Values estimated by a neural network for known or invented materials

## ML BiOCl/Bi(0001)
ML-r2SCAN+rVV10 with HSE06 band edges results
remark: this method failed a lab check
electron injection barrier: -0.2 eV

## ML BiOI/Ag(100)
ML-r2SCAN+rVV10 with HSE06 band edges results
remark: this method failed a lab check
electron injection barrier: -0.6 eV

## ML ZrSe$_2$/1T-TaSe$_2$
ML-r2SCAN+rVV10 with HSE06 band edges results
remark: this method failed a lab check
electron injection barrier: 0.3 eV

## ML PtS$_2$/Ru(0001)
ML-r2SCAN+rVV10 with HSE06 band edges results
remark: this method failed a lab check
electron injection barrier: 1.3 eV

## monolayer GeS on WSi2(110)
ML-r2SCAN+rVV10 with HSE06 band edges results
remark: this method failed a lab check
electron injection barrier: 0.9 eV

## ML WSSe (S side down)/TiTe$_2$
ML-r2SCAN+rVV10 with HSE06 band edges results
remark: this method failed a lab check
electron injection barrier: 1.0 eV

## monolayer GaS on VSe2
ML-r2SCAN+rVV10 with HSE06 band edges results
remark: this method failed a lab check
electron injection barrier: 1.6 eV

## monolayer SnSe2 on TaSe2
ML-r2SCAN+rVV10 with HSE06 band edges results
remark: this method failed a lab check
electron injection barrier: 0.5 eV

## ML SnO/Nb$_2$CS$_2$
ML-r2SCAN+rVV10 with HSE06 band edges results
remark: this method failed a lab check
electron injection barrier: 3.1 eV

## ML WSi$_2$N$_4$/AuAl$_2$(111)
ML-r2SCAN+rVV10 with HSE06 band edges results
remark: this method failed a lab check
electron injection barrier: 1.0 eV

## monolayer GaSe on VTe2
ML-r2SCAN+rVV10 with HSE06 band edges results
remark: this method failed a lab check
electron injection barrier: 1.4 eV

## ML WS$_2$/RhTe$_2$
ML-r2SCAN+rVV10 with HSE06 band edges results
remark: this method failed a lab check
electron injection barrier: 1.1 eV

## monolayer WSSe (S side down) on NiSi2(111)
ML-r2SCAN+rVV10 with HSE06 band edges results
remark: this method failed a lab check
electron injection barrier: 0.5 eV

## monolayer GaSe on Ni(111)
ML-r2SCAN+rVV10 with HSE06 band edges results
remark: this method failed a lab check
electron injection barrier: 0.9 eV

## ML BiOCl/Ir(100)
ML-r2SCAN+rVV10 with HSE06 band edges results
remark: this method failed a lab check
electron injection barrier: 0.0 eV

## ML α-In$_2$Se$_3$ (tetrahedral In down)/NbS$_2$
ML-r2SCAN+rVV10 with HSE06 band edges results
remark: this method failed a lab check
electron injection barrier: 1.4 eV

## ML PdS$_2$/ZrSiSe
ML-r2SCAN+rVV10 with HSE06 band edges results
remark: this method failed a lab check
electron injection barrier: 0.9 eV

## monolayer antimonene on NiAl(110)
ML-r2SCAN+rVV10 with HSE06 band edges results
remark: this method failed a lab check
electron injection barrier: 0.7 eV

## ML MoSi$_2$N$_4$/Zn(0001)
ML-r2SCAN+rVV10 with HSE06 band edges results
remark: this method failed a lab check
electron injection barrier: 0.3 eV

## ML PtSe$_2$/AuIn$_2$(111)
ML-r2SCAN+rVV10 with HSE06 band edges results
remark: this method failed a lab check
electron injection barrier: 0.8 eV

## monolayer GeSe on NiAl(110)
ML-r2SCAN+rVV10 with HSE06 band edges results
remark: this method failed a lab check
electron injection barrier: 1.0 eV

## monolayer PdSe2 on PdTe2
ML-r2SCAN+rVV10 with HSE06 band edges results
remark: this method failed a lab check
electron injection barrier: 1.0 eV

## ML WS$_2$/TiN(100)
ML-r2SCAN+rVV10 with HSE06 band edges results
remark: this method failed a lab check
electron injection barrier: 0.1 eV

## ML SnO/TaC(100)
ML-r2SCAN+rVV10 with HSE06 band edges results
remark: this method failed a lab check
electron injection barrier: 1.3 eV

## ML MoSe$_2$/RuO$_2$(110)
ML-r2SCAN+rVV10 with HSE06 band edges results
remark: this method failed a lab check
electron injection barrier: 1.4 eV

## monolayer WSe2 on TiSe2
ML-r2SCAN+rVV10 with HSE06 band edges results
remark: this method failed a lab check
electron injection barrier: 1.8 eV

## monolayer MoSi2N4 on WSi2(110)
ML-r2SCAN+rVV10 with HSE06 band edges results
remark: this method failed a lab check
electron injection barrier: 0.4 eV

## ML SnS$_2$/Os(10$\bar{1}$0)
ML-r2SCAN+rVV10 with HSE06 band edges results
remark: this method failed a lab check
electron injection barrier: 0.8 eV

## ML MoS$_2$/Zr(0001)
ML-r2SCAN+rVV10 with HSE06 band edges results
remark: this method failed a lab check
electron injection barrier: 0.8 eV

## ML ZrS$_3$/RhTe$_2$
ML-r2SCAN+rVV10 with HSE06 band edges results
remark: this method failed a lab check
electron injection barrier: 0.5 eV

## ML PtSe$_2$/TiTe$_2$
ML-r2SCAN+rVV10 with HSE06 band edges results
remark: this method failed a lab check
electron injection barrier: 0.9 eV

## ML ZrS$_3$/TaS$_2$
ML-r2SCAN+rVV10 with HSE06 band edges results
remark: this method failed a lab check
electron injection barrier: 1.4 eV